Estimates for ideal, clean interfaces

[estimated r2SCAN+rVV10] ZrGe(010)/Cu(111): work of separation = 2.82 J/m²
[estimated r2SCAN+rVV10] La(111) on B-terminated W₂B(001) (CuAl2 structure) (remark: this method has passed no lab check, and failed one on pairs that react): work of separation = 3.06 J/m²